{"compound": "cubic InN", "system": "carbon atom occupying a nitrogen lattice site (C_N)", "method": "ML-HSE06", "remark": "further charges may be stable", "transition level above valence band (+1/0) [eV]": 0.2}
{"compound": "Bi7Nb3O18", "space_group": "P1", "system": "Nb vacancy", "method": "ML-HSE06", "remark": "further charges may be stable", "transition level above valence band (+1/0) [eV]": 0.4}
{"compound": "zinc indium gallium oxide (ZnInGaO4)", "space_group": "No. 160", "system": "cobalt atom occupying a zinc lattice site (Co_Zn)", "method": "ML-HSE06", "remark": "further charges may be stable", "transition level above valence band (+1/0) [eV]": 1.3}
{"compound": "cadmium arsenide (CdAs2)", "space_group": "No. 98", "system": "selenium atom occupying an arsenic lattice site (Se_As)", "method": "ML-HSE06", "remark": "further charges may be stable", "transition level above valence band (+1/0) [eV]": 0.9}
{"compound": "silver indium oxide (AgInO2)", "space_group": "No. 166", "system": "mercury atom occupying an oxygen lattice site (Hg_O)", "method": "ML-HSE06", "remark": "further charges may be stable", "transition level above valence band (+1/0) [eV]": 1.2}
{"compound": "monoclinic Bi4Ti3O12", "system": "vanadium atom occupying a titanium lattice site", "method": "ML-HSE06", "remark": "further charges may be stable", "transition level above valence band (+1/0) [eV]": 1.8}
{"compound": "Cd3GaSbSe6", "space_group": "No. 146", "system": "indium atom occupying a cadmium lattice site (In_Cd)", "method": "ML-DD-RSH-CAM", "remark": "further charges may be stable", "transition level above valence band (+1/0) [eV]": 1.8}
{"compound": "cadmium manganese tin oxide (CdMnSn2O7)", "space_group": "No. 63", "system": "cadmium self-interstitial (Cd_i)", "method": "ML-HSE06", "remark": "further charges may be stable", "transition level above valence band (+1/0) [eV]": 2.6}
{"compound": "potassium iron sulfide (KFe2S3)", "space_group": "No. 63", "system": "potassium-on-sulfur antisite (K_S)", "method": "ML-r²SCAN+rVV10 with HSE06 band edges", "remark": "further charges may be stable", "transition level above valence band (+1/0) [eV]": 1.5}
{"compound": "LiNbO3-type MgSnO3", "system": "hydrogen in an interstitial position (H_i)", "method": "ML-HSE06", "remark": "further charges may be stable", "transition level above valence band (+1/0) [eV]": 4.1}
{"compound": "magnesium tungsten molybdenum selenide (MgWMo2Se6)", "space_group": "No. 44", "system": "selenium-on-magnesium antisite (Se_Mg)", "method": "ML-HSE06", "remark": "further charges may be stable", "transition level above valence band (+1/0) [eV]": 0.3}
{"compound": "MgZn3Se4", "space_group": "I-42m", "system": "V on Zn's site", "method": "ML-HSE06", "remark": "further charges may be stable", "transition level above valence band (+1/0) [eV]": 1.4}